Estimated by a model fitted to DFT

ML-r²SCAN+rVV10 gives P-3m1 Ba$_{5}$Nb$_{4}$O$_{15}$(0001) with a P-3m1 TiTe$_{2}$(0001) overlayer (remark: this method failed a lab check: work of separation) a work of separation of 0.34 J/m².
ML-r²SCAN+rVV10 gives Ag(111) on ZrC(001) (rock salt structure) (remark: this method has passed no lab check, and failed one on pairs that react) a work of separation of 1.57 J/m².
ML-r²SCAN+rVV10 predicts that Fm-3m Fe3Al(100) on P63/mmc Mg(10-11) has a work of separation of 2.53 J/m².
ML-r²SCAN+rVV10 predicts that F-43m AlAs(110) with a P6$_{3}$mc GaN(10-10) overlayer has a work of separation of 1.41 J/m².
ML-r²SCAN+rVV10 gives Fm-3m InTe(100) on R-3m CuCrO2(1-102) (remark: this method failed a lab check: work of separation) a work of separation of 0.66 J/m².
ML-r²SCAN+rVV10 predicts that P6/mmm YCu$_{5}$(10-10) with a Pm-3m SmRh(110) overlayer has a work of separation of 2.86 J/m².
ML-r²SCAN+rVV10 predicts that Pm-3m HoTl(110) with an Immm Nb$_{3}$B$_{4}$(001) overlayer has a work of separation of 3.42 J/m².
ML-r²SCAN+rVV10 gives Fm-3m Rh(100) on Pbcn W2C(010) a work of separation of 5.56 J/m².
ML-r²SCAN+rVV10 gives I4/mcm W$_{5}$Si$_{3}$(110) with a P-62m Pt$_{2}$Ge(10-10) overlayer a work of separation of 3.83 J/m².
ML-r²SCAN+rVV10 gives Fm-3m BaTe(100) with a P6$_{3}$/mmc Ti(0001) overlayer (remark: this method failed a lab check: work of separation) a work of separation of 1.23 J/m².
ML-r²SCAN+rVV10 gives Fm-3m Li$_{2}$Te(110) with a P-62m Pd$_{2}$Si(10-10) overlayer (remark: this method failed a lab check: work of separation) a work of separation of 1.13 J/m².
ML-r²SCAN+rVV10 predicts that Fd-3m ZrW2(110) on P63/mmc V2GaC(0001) has a work of separation of 4.83 J/m².
ML-r²SCAN+rVV10 predicts that I4/mcm Zr$_{2}$Si(101) with a Pm-3n Nb$_{3}$Sn(100) overlayer has a work of separation of 3.75 J/m².
ML-r²SCAN+rVV10 predicts that P63/mmc Ta3AlC2(0001) on P63/mmc Ti(0001) has a work of separation of 5.9 J/m².
ML-r²SCAN+rVV10 gives Fd-3m Ge(111) with a P6$_{3}$/mmc Tc(10-10) overlayer (remark: this method failed a lab check: work of separation) a work of separation of 2.98 J/m².
ML-r²SCAN+rVV10 gives Cmcm CaTi2O4(021) on P-3m1 TiSe2(0001) a work of separation of 1.93 J/m².
ML-r²SCAN+rVV10 gives R-3m NaHF$_{2}$(01-12) with an I4$_{1}$/a CaMoO$_{4}$(001) overlayer a work of separation of 0.47 J/m².
ML-r²SCAN+rVV10 predicts that Cmc2$_{1}$ Cs$_{2}$Se$_{3}$(110) with a Fm-3m Fe$_{3}$Si(111) overlayer (remark: this method failed a lab check: work of separation) has a work of separation of 0.95 J/m².
ML-r²SCAN+rVV10 predicts that Fm-3m NaCl(100) with a Fm-3m Th(100) overlayer (remark: this method failed a lab check: work of separation) has a work of separation of 0.31 J/m².
ML-r²SCAN+rVV10 gives P4/nmm AgLaOS(001) on Imma BaPbO3(100) a work of separation of 1.03 J/m².
ML-r²SCAN+rVV10 gives P6$_{3}$/mmc BN(0001) with a Pnma PdSi(011) overlayer (remark: this method failed a lab check: work of separation) a work of separation of 0.35 J/m².
ML-r²SCAN+rVV10 predicts that P4/nmm WO$_{3}$(001) with a P6/mmm MgB$_{2}$(0001) overlayer (remark: this method failed a lab check: work of separation) has a work of separation of 1.76 J/m².
ML-r²SCAN+rVV10 gives Fm-3m TaC(100) with a Pnma Co$_{2}$Si(100) overlayer a work of separation of 4.35 J/m².
ML-r²SCAN+rVV10 gives Fm-3m Co2MnGa(100) on Im-3m Fe(111) a work of separation of 5.02 J/m².